At the ML-r²SCAN level, a dilute La dopant in Ag shows a solution energy relative to the elemental solute of 0.04 eV.
According to ML-HSE06, BFP (space group No. 63) has an estimated band gap of 2.26 eV.
According to ML-r²SCAN with HSE06's shift, amorphous Si0.25Te0.14Se0.13S0.48 (remark: a learned potential made the glass; this method failed a lab check) has an estimated Tauc gap energy E_T of 1.60 eV.
According to ML-HSE06+SOC, InGaAs (In fraction 0.1875)/ZnSTe (Te fraction 0.75) on GaAs(110) (remark: this method failed a lab check) has a conduction band offset (second layer relative to the first layer) of 0.58 eV.
According to ML-HSE06+SOC, Al0.9375Ga0.0625As0.4375Sb0.5625/AlAsSb (Sb fraction 0.5) on InP(001) (remark: this method failed a lab check) has a valence band offset (first layer relative to the second layer) of 0.11 eV.
At the ML-r²SCAN level, Cu4MgPb2S8Zn (space group No. 111) shows an estimated band gap of 0.00 eV.
At the ML-r²SCAN+rVV10 with HSE06 band edges level, Zr-site Sm in S2Zr (space group No. 166) (remark: further charges may be stable; 4f levels left out) shows an ε(1-/0) − E_v of 0.04 eV.
According to ML-r²SCAN with HSE06 band edges, Ge(111) covered by VP (remark: this method failed a lab check) has an electron Schottky barrier of 0.67 eV.
At the ML-HSE06 on a learned potential's paths level, Cu diffusion via vacancies in CuAu-type CuGaTe2 (ion charge: 1, path: the easiest) shows a barrier height for migration of 0.95 eV.
At the ML-r²SCAN+rVV10 level, Cd2FeO14RuSe4 (space group No. 2) shows a formation energy of -1.10 eV atom⁻¹.
According to ML-r²SCAN, a neutral Ge vacancy in GeSeS3 (space group I-42d) (Ge-rich) has an E_form of 2.01 eV.
According to ML-r²SCAN+rVV10 with HSE06 band edges, the VTe2/1L GaTe contact (remark: this method failed a lab check) has an electron Schottky barrier of 1.21 eV.